Properties predicted by machine learning (not simulated directly).

Nd<sub>2</sub>O<sub>3</sub> (0001)/TmNiSb (110), fit 2 by ML-r2SCAN+rVV10 with HSE06 band edges (remark: 4f levels left out) => valence band offset of the film with respect to the substrate -3.71 eV
interface between crystalline NbPtN<sub>2</sub> and HfO<sub>2</sub>, interfacial oxygen 4.5 nm⁻² by ML-DFT-r2SCAN (remark: a learned potential made the glass; this method failed a lab check) => gate electrode EWF 5.07 eV
LiSi<sub>2</sub>N<sub>3</sub> (No. 36), N<sub>Si</sub> by ML-DFT-HSE06 (remark: further charges may be stable) => trap level E<sub>t</sub> − E<sub>v</sub> (0/+) 1.80 eV
CdSe/ZnCdSe (50% Zn) heterojunction (substrate: GaSb(110)) by ML-HSE06+SOC (remark: this method failed a lab check) => valence band offset of the first layer with respect to the second layer -0.08 eV